Estimates, from a fitted model

Columns: ML-estimated heat of formation [eV per atom]; ML-estimated bulk modulus [GPa]; ML-estimated coefficient of thermal conductivity [W m⁻¹ K⁻¹]; ML-estimated volume per atom [Å³]
HoO = -3.12 149 25.2 13.78
rhombohedral KNa6TaO6 (#166) = -2.13 59 1.71 14.31
SnTe2 = -0.21 29.0 1.66 31.5
Na3BAs2 = -0.35 20.7 2.24 24.8
Zr0.8Si0.2N = -1.68 228 20.3 11.68
Yb3BiBr12 = -1.70 16.2 0.60 33.5
TiCdAs2O8 = -1.89 80 2.50 12.78
Ca10Ho3Hg6Ru3 = -0.40 46.7 21.6 27.1
Ca4OF6 = -4.06 87 3.91 13.45
orthorhombic LiS2 (#58) = -0.75 35.3 2.65 17.82
Bi2Ir2S4O19 = -1.31 56 2.21 13.20
NH4Sb(BrO4)2 = -0.61 18.8 1.21 13.36
VAu = -0.07 177 23.3 15.20
Dy2Ti2S7 = -1.85 87 0.94 19.82
KClO2F2 = -1.07 13.9 0.86 16.98
Ca3Bi2 = -0.96 38.3 1.27 32.7
Te0.85Pt1.15 = -0.30 120 18.3 20.7
Cs2PbAu2I2Cl8 = -1.02 13.4 0.282 32.6
YPSe = -1.61 83 2.58 21.3
Si2PbSeO8 = -2.02 72 1.76 13.10
Ca3SnF10 = -3.69 69 1.79 13.15
SrNdGaO4 = -3.12 139 2.82 13.25
Te3MoH24N6O14 = -0.75 18.2 1.10 9.89
Cs2Ga3H11 = -0.17 8.4 1.99 18.10
Gd(BSe2)2 = -0.90 49.2 2.24 20.9
Co7N3 (P6322) = 0.02 221 4.27 9.53
Zr4Pb = -0.33 96 11.5 22.8
SrHo2ZnO5 = -3.29 136 2.07 13.17
TaSe1.23Te0.77 = -0.72 46.0 5.4 23.6
S0.06B4.162C = -0.15 225 85 7.67
YbSc2 = -0.06 37.4 6.2 29.5
NaMo6NCl18 = -1.17 24.0 1.51 22.9